However they are worded, all statements below give machine-learned estimates of the named method's results, not calculations or measurements. Some random noise has been added.

According to ML-HSE06, the neutral-pair binding energy (positive when the pair is more stable than its separate neutral parts) for one As atom in place of a host Ge atom immediately neighbouring the O_i defect in SiGe (F-43m) equals about 0.3 eV.
Using ML-HSE06, we find that the association energy (energy released on pairing, with all species neutral) for a pair of adjacent defects in Ge comprising the W-on-Ge substitution and the Si_Ge substitutional defect is 0.2 eV.
We consider an extra Cl atom between lattice sites trapped by a vacant site bordered by three Be in substitutional positions in Ge (remark: all defects neutral), for which the ML-HSE06 binding energy of the added interstitial is 4.7 eV.
The predicted attachment energy (one extra neutral interstitial joining a neutral cluster, positive if bound) for the defect in Si (Fd-3m) made by adding a single Pt interstitial to a vacant site bordered by one Sn in substitutional positions, using ML-HSE06, is 4.2 eV.
The ML-HSE06 value of the neutral binding energy (referenced to the two isolated neutral defects, positive if pairing is favoured) for Ge containing substitutional Pd and Mn on a host lattice site as nearest neighbours is about 0.31 eV.
Going by ML-HSE06, the defect-pair binding energy for a substitutional Y atom and the Sc_Si substitutional defect side by side in silicon (remark: all defects neutral) should be 2.6 eV.
The table lists the ML-HSE06 association energy (energy released on pairing, with all species neutral) for Co on the Ge sublattice and the H-on-Ge substitution on neighbouring sites in germanium as about 1.2 eV.
ML-HSE06 total binding energy for the vacancy-centred In2SbV cluster in germanium (remark: all defects neutral): 3.51 eV.
Result for the GaSe2V complex in germanium, ML-HSE06 level, vacancy-dopant cluster binding energy (amount by which the neutral cluster lies below all its isolated neutral parts): 5.1 eV.
The ML-HSE06 binding energy (neutral pair relative to its separate neutral parts, positive if bound) for Zr occupying one Si site directly beside an interstitial O atom in silicon is 1.4 eV.
The ML-HSE06 number for the pair dissociation energy (energy needed to split the neutral pair into isolated neutral defects) of germanium with a substitutional Cd atom sitting right next to a single Ag interstitial is about 1.5 eV.
Checked the ML-HSE06 defect binding energy (pair and separate parts all uncharged, positive means bound) for the Cu interstitial paired with Mg on a host lattice site at nearest-neighbour distance in Ge (Fd-3m) and got 1.8 eV.
